| crystal | symmetry | method | remark | result |
|---|---|---|---|---|
| monolayer Bi2Se3 on Tl(0001) | - | ML-r2SCAN+rVV10 with HSE06 band edges | this method failed a lab check | Schottky barrier Φn -0.89 eV |
| hexagonal Cu6 La1 Y2 | P6/mmm | ML-r2SCAN | - | ħω_p 4.74 eV |